Surrogate-model predictions

{"compound": "L12 VRh3(110)/tetragonal ZnGeP2(110) interface", "method": "ML-estimated r²SCAN+rVV10", "remark": "this method failed a lab check: work of separation", "work of separation [J/m²]": 3.69}
{"compound": "orthorhombic Cr3C2(001)/orthorhombic La3TaO7(100) interface", "method": "ML-estimated r²SCAN+rVV10", "remark": "this method failed a lab check: work of separation", "work of separation [J/m²]": 1.4}
{"compound": "tetragonal Ni3P(110)/cubic LaP(100) interface", "method": "ML-estimated r²SCAN+rVV10", "remark": "this method failed a lab check: work of separation", "work of separation [J/m²]": 1.81}
{"compound": "Pm-3m NdHg(110) on Pm-3m CoAl(110)", "method": "ML-estimated r²SCAN+rVV10", "work of separation [J/m²]": 2.73}
{"compound": "orthorhombic Pd3B(001)/tetragonal CuBSe2(101) interface", "method": "ML-estimated r²SCAN+rVV10", "remark": "this method failed a lab check: work of separation", "work of separation [J/m²]": 1.61}
{"compound": "Im-3m Ta(100) on I4/mmm Ba2SnO4(001)", "method": "ML-estimated r²SCAN+rVV10", "remark": "this method failed a lab check: work of separation", "work of separation [J/m²]": 1.24}
{"compound": "P42/mnm TaO2(100) on P42/mnm IrO2(100)", "method": "ML-estimated r²SCAN+rVV10", "work of separation [J/m²]": 2.79}
{"compound": "tetragonal Ta2B(211)/tetragonal MnIr(110) interface", "method": "ML-estimated r²SCAN+rVV10", "work of separation [J/m²]": 4.77}
{"compound": "orthorhombic LaYO3(100)/rock-salt KH(100) interface", "method": "ML-estimated r²SCAN+rVV10", "work of separation [J/m²]": 0.6}
{"compound": "P63/mmc Zr3Al3C5(0001) on R-3m LiPb(11-20)", "method": "ML-estimated r²SCAN+rVV10", "work of separation [J/m²]": 1.52}
{"compound": "tetragonal BaSe3(001)/tetragonal WO3(001) interface", "method": "ML-estimated r²SCAN+rVV10", "work of separation [J/m²]": 0.65}
{"compound": "Ir(111) deposited on KTaO3(110)", "method": "ML-estimated r²SCAN+rVV10", "remark": "this method failed a lab check: a work of adhesion's change between two substrates", "work of separation [J/m²]": 1.03}